# Values estimated by a neural network

KMgBO3 (P2_13); ML-r²SCAN; mean sound speed: 3.66 km/s
In-Ir-Rh compound In3Ir2Rh (P4_2/mnm); ML-r²SCAN; mean sound speed: 2.47 km/s
Ca-Ir-Ga compound CaIr2Ga3 (Cmcm); ML-r²SCAN; mean sound speed: 2.44 km/s
scandium sulfide Sc3S4 (Cmmm); ML-r²SCAN; mean sound speed: 4.64 km/s
Ba-Al-Sn compound BaAlSn3 (I-4m2); ML-r²SCAN; mean sound speed: 1.56 km/s
Zn-In-Ga compound ZnIn2Ga3 (Cm); ML-r²SCAN; mean sound speed: 1.60 km/s
silver mercury lead oxide AgHg2PbO4 (P4/m); ML-r²SCAN; mean sound speed: 1.49 km/s
Ca2CrVSi2C (Cm); ML-r²SCAN; mean sound speed: 4.52 km/s
RuSO4 (Cmcm); ML-r²SCAN; mean sound speed: 3.76 km/s
platinum boride Pt2B (Cmmm); ML-r²SCAN; mean sound speed: 2.03 km/s
silver tin fluoride Ag2SnF6 (P2_1/c); ML-r²SCAN; mean sound speed: 1.188 km/s
silver magnesium aluminum sulfide AgMg2AlS4 (I-42m); ML-r²SCAN+rVV10; mean sound speed: 2.95 km/s
hafnium titanium nitride Hf5Ti4N10 (P2/m); ML-r²SCAN; mean sound speed: 4.71 km/s
K2VTe2AsO12 (P2_1/c); ML-r²SCAN; mean sound speed: 3.52 km/s
YMg8Zr8Ag (R3m); ML-r²SCAN; mean sound speed: 3.00 km/s
La-Ag-In compound La3Ag7In2 (I4/mmm); ML-r²SCAN; mean sound speed: 1.77 km/s